Rough figures, taken from calculations and perturbed at random

According to approximate HSE06, Ti occupying one Hf site adjacent to the Y_Hf substitutional defect in monoclinic HfO2 has a fixed-charge binding energy for Ti_Hf(0) + Y_Hf(0) → Ti_Hf–Y_Hf(0) of 0.5 eV.
According to approximate HSE06, P on the Si site paired with P replacing a Si atom in α-quartz SiO2 has a complex binding energy, P_Si(+1) + P_Si(+1) → P_Si–P_Si(+2) of -0.97 eV.
At the approximate HSE06 level, Al substituting for Si and Cl on the C sublattice on neighbouring sites in 4H-SiC (space group P63mc) shows a binding energy for Al_Si(-1) + Cl_C(0) → Al_Si–Cl_C(-1) of 0.85 eV.
At the approximate HSE06 level, the S_O-S_O complex in beta-Ga2O3 (space group C2/m) shows a complex binding energy, S_O(0) + S_O(+2) → S_O–S_O(+2) of 1.11 eV.
At the approximate HSE06 level, La on Ca's site next to a vacancy of F in fluorite CaF2 shows a binding energy (positive if they attract) (La_Ca(+1) + v_F(-1) → La_Ca–v_F(0)) of 0.37 eV.
At the approximate HSE06 level, Al at a Zr site paired with a Si atom occupying a Hf site in Hf0.5Zr0.5O2 in hafnia's polar orthorhombic form, with Hf and Zr in alternate (001) planes shows a binding energy when E_F lies at mid-gap of 0.26 eV.
At the approximate HSE06 level, Ga at a Si site next to Se replacing a Si atom in Si-I shows a complex binding energy, Ga_Si(-1) + Se_Si(+2) → Ga_Si–Se_Si(+1) of 1.38 eV.
At the approximate HSE06 level, Al substituting for Ti next to a Nb_Ti substitution in rutile TiO2 (space group P42/mnm) (remark: sensitive to the host's soft mode) shows a fixed-charge binding energy (q = +1) of -0.18 eV.
At the approximate HSE06 level, Si on Hf's site next to Y on Hf's site in hafnon (HfSiO4) shows a charge-conserving binding energy for Si_Hf(0) + Y_Hf(-1) → Si_Hf–Y_Hf(-1) of -0.12 eV.
At the approximate HSE06 level, a vacant O site immediately neighbouring an empty Al lattice site in theta-Al2O3 (space group C2/m) (remark: v_Al(-3) may not be converged) shows an energy released by the reaction v_Al(-3) + v_O(+2) → v_Al–v_O(-1) of 4.56 eV.
According to approximate HSE06, a single Si atom replacing La immediately neighbouring the Sr-on-La substitution in hexagonal La2O3 (space group P-3m1) (remark: the host may rearrange around Si_La–Sr_La(+2); the host may rearrange around Sr_La(+1)) has an association energy for Si_La(+1) + Sr_La(+1) → Si_La–Sr_La(+2) of 0.9 eV.
At the approximate HSE06 level, a single Cl atom replacing Se in the first coordination shell of H at an interstitial site in zinc-blende ZnSe (space group F-43m) (remark: Cl_Se–H_i(+2) is lower with its parts further apart) shows a binding energy of the complex formed via Cl_Se(+1) + H_i(+1) → Cl_Se–H_i(+2) of -0.56 eV.
According to approximate HSE06, Si on the In sublattice next to the Si_Ga substitutional defect in CuAu-I ordered InGaAs2 (an ordered alloy) (remark: Si_Ga–Si_In(+2) can rearrange into a lower defect) has a binding energy (positive if they attract) (Si_Ga(+1) + Si_In(+1) → Si_Ga–Si_In(+2)) of -0.53 eV.
According to approximate HSE06, B substituting for Be and the V_O defect on neighbouring sites in wurtzite BeO (space group P63mc) (remark: B_Be–v_O can rearrange into a lower defect) has a pair binding energy at total charge +1 of 0.08 eV.
At the approximate HSE06 level, the Li_Mg-N_O pair in MgO (space group Fm-3m) shows a binding energy for Li_Mg(-1) + N_O(+1) → Li_Mg–N_O(0) of 0.49 eV.
According to approximate HSE06, B replacing an Al atom paired with a Be atom occupying an Al site in wurtzite AlN (space group P63mc) (remark: the host may rearrange around B_Al–Be_Al(+1)) has a pair binding energy for a Fermi level at the valence band's top of 0.33 eV.
According to approximate HSE06, N on O's site next to a vacancy of O in crystalline InGaZnO4, with Ga and Zn ordered in rows (remark: the host may rearrange around N_O–v_O(+7); N_O–v_O(+7) may not be converged; N_O(+5) may not be converged) has a complex binding energy for total charge +7 of -2.08 eV.
According to approximate HSE06, O occupying one As site and the Sn_Ga substitutional defect side by side in zinc-blende GaAs (space group F-43m) (remark: the host may rearrange around O_As(-1)) has a binding energy (positive if they attract) (O_As(-1) + Sn_Ga(+1) → O_As–Sn_Ga(0)) of 1.48 eV.
According to approximate HSE06, a C_S substitution next to a F_S substitution in 2H-MoS2 has a neutral binding energy of 0.52 eV.
At the approximate HSE06 level, substitutional Li on the Ga sublattice paired with a F atom at an interstitial site in wurtzite GaN (remark: Li_Ga–F_i(0) can rearrange into a lower defect; Li_Ga–F_i can rearrange into a lower defect; F_i can rearrange into a lower defect) shows a fixed-charge binding energy for Li_Ga(-1) + F_i(+1) → Li_Ga–F_i(0) of 2.51 eV.
At the approximate HSE06 level, In on Ge's site next to interstitial H in alpha-Ge shows a binding energy (Fermi level at the valence band's top) of 0.63 eV.
At the approximate HSE06 level, Ca on Zr's site next to Nb on Zr's site in monoclinic ZrO2 shows a pair binding energy at total charge -2 of 0.63 eV.
At the approximate HSE06 level, substitutional nitrogen on the oxygen sublattice next to an yttrium vacancy in cubic Y2O3 (space group Ia-3) shows a binding energy (attraction positive) for N_O(+2) + v_Y(0) → N_O–v_Y(+2) of 5.94 eV.
At the approximate HSE06 level, Mo substituting for W paired with O substituting for S in bulk 2H-WS2 shows a binding energy (positive if they attract) (Fermi level at mid-gap) of 0.34 eV.
At the approximate HSE06 level, the Hf-on-Ge substitution adjacent to the Hf-on-Ge substitution in quartz-type GeO2 shows a neutral binding energy of 0.08 eV.
At the approximate HSE06 level, the 1NN complex of O on the N sublattice with the S-on-N substitution in c-BN shows a Fermi-level-dependent binding energy at mid-gap of -1 eV.